At the ML-r²SCAN+rVV10 level, Fd-3m YNi2(110) on I4/m Zr5Te4(110) (remark: this method failed a lab check) shows a work of separation of 2.0 J/m².